Estimates for ideal, clean interfaces

cubic Ge(110) on cubic NaCl(110)
functional: ML-r2SCAN+rVV10
work of separation: 0.55 J/m²

tetragonal Fe$_{2}$B(001) on cubic Nb$_{3}$Sn(110)
functional: ML-r2SCAN+rVV10
work of separation: 4.62 J/m²

Pt(111) on Sr-ended SrVO3(001) (cubic perovskite structure)
functional: ML-r2SCAN+rVV10
remark: this method has passed no lab check, and failed one on pairs that react
work of separation: 1.62 J/m²

tetragonal Ni$_{3}$P(100) on tetragonal K$_{2}$HgO$_{2}$(001)
functional: ML-r2SCAN+rVV10
remark: this method failed a lab check: work of separation
work of separation: 0.5 J/m²

rhombohedral CuGaO$_{2}$(01$\bar{1}$2) on rhombohedral Sb$_{2}$Te$_{2}$Se(0001)
functional: ML-r2SCAN+rVV10
work of separation: 0.4 J/m²

C15 HfMo$_{2}$(111) on δ-NbN(100)
functional: ML-r2SCAN+rVV10
work of separation: 3.51 J/m²

zinc-blende AlSb(110) on tetragonal AgAlSe$_{2}$(103)
functional: ML-r2SCAN+rVV10
work of separation: 0.75 J/m²

P63/mmc WB2(10-12) on R-3c InF3(01-12)
functional: ML-r2SCAN+rVV10
remark: this method failed a lab check: work of separation
work of separation: 1.34 J/m²